At the ML-r2SCAN+rVV10 and r2SCAN level, CaAl2Se2S2 in R-3m shows an electron polaron binding energy E_p of 47 meV.
According to ML-r2SCAN+rVV10 and r2SCAN, SrCd3S4 in P-43m has an electron polaron binding energy E_p of 29 meV.